Estimated by a model fitted to DFT

Crystal	Theory	Remark	Result
hexagonal Ti(0001)/cubic LaMg(110) stack	estimated r²SCAN+rVV10	-	interface separation energy 2.6 J m-2
C2/m Nb6C5(110) on Pm-3m MgAg(110)	estimated r²SCAN+rVV10	-	interface separation energy 2.47 J m-2
Pm-3m ZrIr3(111) on P63/mmc Ta4AlC3(0001)	estimated r²SCAN+rVV10	-	interface separation energy 5.54 J m-2
cubic La(100)/C15 NdPt$_2$(110) stack	estimated r²SCAN+rVV10	-	interface separation energy 3.19 J m-2
wurtz-kesterite Ag$_2$ZnSiS$_4$(010)/tetragonal SnO$_2$(100) stack	estimated r²SCAN+rVV10	-	interface separation energy 0.48 J m-2
P3121 GeO2(10-11) on Fm-3m HfO2(110)	estimated r²SCAN+rVV10	-	interface separation energy 2.17 J m-2
hexagonal Cd(0001)/tetragonal Ta$_2$Se(001) stack	estimated r²SCAN+rVV10	-	interface separation energy 0.56 J m-2
cubic TaN(100)/trigonal CaMg$_2$N$_2$(0001) stack	estimated r²SCAN+rVV10	this method failed a lab check: work of separation	interface separation energy 1.59 J m-2
hexagonal Mo$_2$GaC(0001)/cubic PbS(110) stack	estimated r²SCAN+rVV10	this method failed a lab check: work of separation	interface separation energy 2.53 J m-2
cubic AlP(110)/cubic InSb(100) stack	estimated r²SCAN+rVV10	-	interface separation energy 0.71 J m-2
hexagonal FeSn(10$\bar{1}$0)/rhombohedral Ti$_2$O$_3$(0001) stack	estimated r²SCAN+rVV10	-	interface separation energy 1.89 J m-2
Ce(001) on N-ended tungsten carbide-structured TaN(0001)	estimated r²SCAN+rVV10	this method has passed no lab check, and failed one on pairs that react	work of interfacial separation per unit area 5.66 J m-2
cubic YZn(110)/tetragonal CuAl$_2$(110) stack	estimated r²SCAN+rVV10	-	interface separation energy 2.47 J m-2
orthorhombic Ag$_2$O$_3$(010)/trigonal Ag$_2$BaS$_2$(0001) stack	estimated r²SCAN+rVV10	-	interface separation energy 1.35 J m-2
monoclinic TaTe$_2$(20$\bar{1}$)/orthorhombic SiS$_2$(100) stack	estimated r²SCAN+rVV10	this method failed a lab check: work of separation	interface separation energy 0.16 J m-2
orthorhombic YCuS$_2$(100)/orthorhombic Au$_2$O$_3$(100) stack	estimated r²SCAN+rVV10	-	interface separation energy 2.83 J m-2